Estimated by a model fitted to DFT

crystal & space group & system & functional & remark & result \\
\hline
cubic diamond (carbon) & - & phosphorus–gold defect pair (PC–AuC) & ML-HSE06 & - & binding energy ($\mathrm{Au_{C}}^{2-}$ + $\mathrm{P_{C}}^{+}$ → ($\mathrm{Au_{C}}$–$\mathrm{P_{C}}$)$^{-}$, positive if bound) 3.04 eV \\
HfO2 & Pca21 & F on O's site next to Nb on Hf's site & ML-HSE06 & - & binding energy ($\mathrm{F_{O}}^{+}$ + $\mathrm{Nb_{Hf}}^{-}$ → ($\mathrm{F_{O}}$–$\mathrm{Nb_{Hf}}$)$^{0}$, positive if bound) 0.27 eV \\
GaAs (gallium arsenide) & - & sodium–zinc defect pair ($\mathrm{Na_{i}}$–$\mathrm{Zn_{Ga}}$) & ML-HSE06 & - & binding energy ($\mathrm{Zn_{Ga}}^{-}$ + $\mathrm{Na_{i}}^{+}$ → ($\mathrm{Zn_{Ga}}$–$\mathrm{Na_{i}}$)$^{0}$, positive if bound) 0.4 eV \\
HfSiO4 & I41/amd & P on Si's site next to interstitial vanadium (V, which isn't a vacancy) & estimated HSE06 & shallow levels aren't counted & transition level ε(-/2-) measured from the VBM 5.84 eV \\